Learned estimates of DFT results for materials that may not exist (not first-principles results)

With ML-DFT (r2SCAN), we obtain for Ba2ScTiO6 in Fm-3m a heat of formation of -3.25 eV/atom.

Calculations on Ca2TiO4 in Cmcm with ML-r2SCAN0 yield a heat of formation of -3.37 eV/atom.